tetragonal MoSi2(001)/hexagonal BN(0001) interface by ML-r²SCAN+rVV10 with HSE06 band edges (remark: this method failed a lab check) => Schottky barrier to the conduction band 3.3 eV
Pm-3m RuAl(111) on P212121 As2O5(101) by ML-r²SCAN+rVV10 with HSE06 band edges (remark: this method failed a lab check) => Schottky barrier to the conduction band 0.3 eV
cubic TiC(100)/cubic C(110) interface, coincidence cell 2 by ML-r²SCAN+rVV10 with HSE06 band edges (remark: this method failed a lab check) => Schottky barrier to the conduction band 4.1 eV
hexagonal Cr2AlC(10-10)/cubic BP(110) interface by ML-r²SCAN+rVV10 with HSE06 band edges (remark: this method failed a lab check) => Schottky barrier to the conduction band 1.1 eV
monoclinic Ni3Sn4(100)/tetragonal BaSrTi2O6(110) [perovskite (100)] interface by ML-r²SCAN+rVV10 with HSE06 band edges (remark: this method failed a lab check) => Schottky barrier to the conduction band 0.3 eV
tetragonal Ti5Se4(110)/rhombohedral KDyS2(10-14) interface by ML-r²SCAN+rVV10 with HSE06 band edges (remark: this method failed a lab check; 4f levels left out) => Schottky barrier to the conduction band 0.8 eV
rock-salt ThSe(100)/cubic CdTe(110) interface by ML-r²SCAN+rVV10 with HSE06 band edges (remark: this method failed a lab check) => Schottky barrier to the conduction band 0.1 eV
fcc Pt(111)/perovskite LaRhO3(001) interface by ML-r²SCAN+rVV10 with HSE06 band edges (remark: this method failed a lab check) => Schottky barrier to the conduction band 1.1 eV
Im-3m Li(110) on R-3m MgAl2Se4(0001) by ML-r²SCAN+rVV10 with HSE06 band edges (remark: this method failed a lab check) => Schottky barrier to the conduction band 0.0 eV
cubic Nb3Ge(111)/aragonite-type LaBO3(101) interface by ML-r²SCAN+rVV10 with HSE06 band edges (remark: this method failed a lab check) => Schottky barrier to the conduction band 2.1 eV
P4/mmm NbRu(101) on C2/c NdB3O6(10-1) by ML-r²SCAN+rVV10 with HSE06 band edges (remark: this method failed a lab check; 4f levels left out) => Schottky barrier to the conduction band 3.1 eV
orthorhombic HfSi(110)/tetragonal InGaSb2(001) [zincblende (100)] interface by ML-r²SCAN+rVV10 with HSE06 band edges (remark: this method failed a lab check) => Schottky barrier to the conduction band 0.2 eV
cubic LaZn(100)/triclinic Nb2Se9(001) interface by ML-r²SCAN+rVV10 with HSE06 band edges (remark: this method failed a lab check) => Schottky barrier to the conduction band 0.4 eV
rhombohedral Bi(01-15)/hexagonal SrAs(10-10) interface by ML-r²SCAN+rVV10 with HSE06 band edges (remark: this method failed a lab check) => Schottky barrier to the conduction band 0.0 eV
cubic TiN(100)/rhombohedral RbTbS2(10-11) interface by ML-r²SCAN+rVV10 with HSE06 band edges (remark: this method failed a lab check; 4f levels left out) => Schottky barrier to the conduction band 0.3 eV
C15 NdMg2(110)/cubic ZnS(111)A interface by ML-r²SCAN+rVV10 with HSE06 band edges (remark: this method failed a lab check; 4f levels left out) => Schottky barrier to the conduction band 1.1 eV